ML estimates (not first-principles results).

Task: estimate the ML-r2SCAN+rVV10 result for KAuBr4 [P21/c].
Answer: hole effective mass 3.07 m₀